Formula; Space group; System; Functional; Result
RbYSb2S6; P3m1, #156; -; ML-r2SCAN+rVV10; mean lattice thermal conductivity with one isotope of each element at 300 K by the Boltzmann equation in r2SCAN 1.55 W/(m K)
PbZrCl6; C2/m, #12; -; ML-r2SCAN+rVV10; mean lattice thermal conductivity with one isotope of each element at 300 K by the Boltzmann equation in r2SCAN 0.71 W/(m K)
BiAl3Sb4; P1, #1; absolute temperature 300 K; ML-r2SCAN; isotopically pure lattice thermal conductivity 8.1 W/(m K)
Rb2Al6CrCu2S11; P-1, #2; -; ML-r2SCAN; mean lattice thermal conductivity with one isotope of each element at 300 K by the Boltzmann equation in r2SCAN 1.01 W/(m K)
BiDySe3; P21/m, #11; -; ML-r2SCAN+rVV10; mean lattice thermal conductivity with one isotope of each element at 300 K by the Boltzmann equation in r2SCAN 1.68 W/(m K)
SrCuAlS3; P21/m, #11; absolute temperature 300 K; ML-r2SCAN; isotopically pure lattice thermal conductivity 2.73 W/(m K)
LiP7; I41/acd, #142; -; ML-r2SCAN; mean lattice thermal conductivity with one isotope of each element at 300 K by the Boltzmann equation in r2SCAN 1.14 W/(m K)
Li2ZrNpO6; C2, #5; absolute temperature 300 K; ML-r2SCAN; isotopically pure lattice thermal conductivity 4.3 W/(m K)
La3RhO6; R-3, #148; absolute temperature 300 K; ML-r2SCAN; isotopically pure lattice thermal conductivity 6.1 W/(m K)
RbMg4AsP2; R-3m, #166; absolute temperature 300 K; ML-r2SCAN; isotopically pure lattice thermal conductivity 3.10 W/(m K)
Zn2AlSbSe2; Cmm2; temperature: 300; ML-r2SCAN+D4; mean lattice thermal conductivity with one isotope of each element at 300 K by the Boltzmann equation in r2SCAN 10.1 W/(m K)
InScTe3; Pnma, #62; absolute temperature 300 K; ML-r2SCAN; isotopically pure lattice thermal conductivity 1.64 W/(m K)
Bi2Al2SnO8; C2/m; at 300 K; ML-r2SCAN; isotopically pure lattice thermal conductivity 6.3 W/(m K)
BaNi2(AsO4)2; C2/c, #15; absolute temperature 300 K; ML-r2SCAN+U; isotopically pure lattice thermal conductivity 1.79 W/(m K)
C18H13N3; R3; at 300 K; ML-r2SCAN; isotopically pure lattice thermal conductivity 1.40 W/(m K)
Zn2ZrSe4; I-42m, #121; absolute temperature 300 K; ML-r2SCAN+rVV10; isotopically pure lattice thermal conductivity 4.2 W/(m K)